Rough figures, taken from calculations and perturbed at random.

The segregation energy with respect to a bulk site obtained with approximate HSE06 + spin-orbit coupling for substitutional Ga on Si site 7 (4 Ti, 2 Ge and 2 Si neighbors) in the amorphous Ti0.33(Si,Ge)0.67 contact layer on Si0.5Ge0.5 (sample 4) is -0.6 eV.
The approximate HSE06 + spin-orbit coupling (Ansatz) result for the segregation energy with respect to a bulk site of the amorphous Ti0.50(Si,Ge)0.50 contact to Si0.5Ge0.5 with As replacing Ge in the film (wide sample 3, site 17, neighbouring atoms 5 Ti, 1 Ge and 3 Si) is about -1.36 eV.
For the Se_Si defect coordinated to 1 Ti and 4 Si at site 1 in plane 2 of Si/a-Ti0.50Si0.50 junction sample 3, approximate r2SCAN (Ansatz, unrelaxed) gives the segregation energy with respect to a bulk site as about -0.36 eV.
The approximate r2SCAN (VASP, relaxed) segregation energy with respect to a bulk site for the Sn-on-Si defect in atomic layer 4 (site 1, next to 4 Si atoms) of the Si/amorphous Pt0.50Si0.50 junction, sample 3 is about 0.08 eV.
As for wide model 3 of the a-Ti0.50Si0.50/Si interface with Sb_Si in plane 5 (site 3, 4 Si in the first shell), the segregation energy with respect to a bulk site with approximate r2SCAN (VASP, relaxed) comes out at about -0.18 eV.
Property: segregation energy with respect to a bulk site; system: wide model 10 of the a-Ti0.50Si0.50/Si interface with As_Si in plane 4 (site 1, 4 Si in the first shell); approximate r2SCAN (VASP, relaxed) value: -0.8 eV.
The approximate r2SCAN (VASP, relaxed) data give the segregation energy with respect to a bulk site for interstitial C in an amorphous Ti0.50(Si,Ge)0.50 contact film on Si0.5Ge0.5 (site 3, 1 Ti and 2 Ge neighbors, sample 4) as about -1.2 eV.
The short answer is that the approximate HSE06 + spin-orbit coupling segregation energy with respect to a bulk site for Ga for Ge in the film (site 11, with 8 Ti and 1 Ge as neighbours) at a contact of amorphous Ti0.50Ge0.50 on Ge, sample 1 is 0.07 eV.
The entry for Ga for Si in plane 2 (site 1, with 4 Si as neighbours) at a contact of amorphous Ti0.33Si0.67 on Si, sample 2 records the approximate r2SCAN (VASP, unrelaxed) segregation energy with respect to a bulk site as about -0.22 eV.
Method: approximate HSE06 + spin-orbit coupling; property: segregation energy with respect to a bulk site; structure: wide model 7 of the a-Ti0.50Si0.50/Si interface with Al_Si in plane 4 (site 8, 4 Si in the first shell); value: about -1.00 eV.
The approximate HSE06 + spin-orbit coupling number for the segregation energy with respect to a bulk site of an atom of gallium inserted among 1 Ti and 5 Ge neighbours in a void of the amorphous Ti0.50Ge0.50 contact film on Ge (sample no. 1, site no. 2) is about 0.2 eV.
The approximate HSE06 + spin-orbit coupling result for the segregation energy with respect to a bulk site of As for Si in the film (site 8, with 3 Ti, 1 Ge and 1 Si as neighbours) at a contact of amorphous Ti0.50(Si,Ge)0.50 on Si0.5Ge0.5, sample 7 is about -1.18 eV.
Note on Si-site Ga at the junction of amorphous Ti0.50(Si,Ge)0.50 with Si0.5Ge0.5 (wide sample no. 3, plane 3, site no. 1, local environment: 1 Ge, 3 Si): segregation energy with respect to a bulk site with approximate r2SCAN (Ansatz, on VASP's structure) is about -0.09 eV.
